| Crystal | Space group | Case | Theory | Remark | ε(-/0) − Ev [eV] |
|---|---|---|---|---|---|
| Dy₂ZnS₄ | Pnma, no. 62 | Mg-for-Dy substitution (Mg_Dy) | ML-DFT-HSE06 | further charges may be stable; 4f levels left out | 0.29 |
| KN3 | I4/mcm | Hf on K's site | ML-DFT-r2SCAN | further charges may be stable | 4.47 |
| AgGa2AsSe2 | I-4m2 | N on Se's site | ML-DFT-HSE06 | further charges may be stable | 0.29 |
| Be2Ge2As3P | C2 | C on P's site | ML-DFT-HSE06 | further charges may be stable | 0.04 |
| Fe₂O₃ | R3̄c, no. 167 | C-for-Fe substitution (C_Fe) | ML-r2SCAN with HSE06 band edges | further charges may be stable | 2.88 |
| LiSbF₆ | R3̄, no. 148 | O-for-F substitution (O_F) | ML-DFT-HSE06 | further charges may be stable | 5.13 |
| MgTa₂O₆ | P4₂/mnm, no. 136 | W-for-Ta substitution (W_Ta) | ML-DFT-HSE06 | further charges may be stable | 3.83 |
| SiO₂ | C2/c, no. 15 | Al-for-Si substitution (Al_Si) | ML-r2SCAN with HSE06 band edges | further charges may be stable | 2.28 |
| Ga₂SiTe | P4̄m2, no. 115 | Si monovacancy (V_Si) | ML-DFT-HSE06 | further charges may be stable | 0.28 |
| ordered CdSn₀.₆Ge₀.₄As₁.₅P₀.₅ | P1̄, no. 2 | Co-for-As substitution (Co_As) | ML-r2SCAN with HSE06 band edges | further charges may be stable | 0.21 |
| Li₃GeSb₃Te₇ | R3m, no. 160 | Li monovacancy (V_Li) | ML-DD-RSH-CAM | further charges may be stable | 0.00 |
| Ag3NbS4 | P-43m | Ni on Nb's site | ML-DFT-HSE06 | further charges may be stable | 0.72 |
| scheelite-type AgReO₄ | - | Mo-for-Re substitution (Mo_Re) | ML-DD-RSH-CAM | further charges may be stable | 2.08 |
| Cu₆Zn₃Sn₃Se₄S₈ | Cm, no. 8 | Ga-for-Sn substitution (Ga_Sn) | ML-DFT-HSE06 | further charges may be stable | 0.04 |
| clinopyroxene CaMgGe₂O₆ | - | C-for-O substitution (C_O) | ML-DD-RSH-CAM | further charges may be stable | 4.63 |
| Y₃BiO₇ | P1̄, no. 2 | C-for-Bi substitution (C_Bi) | ML-DFT-HSE06 | further charges may be stable | 1.30 |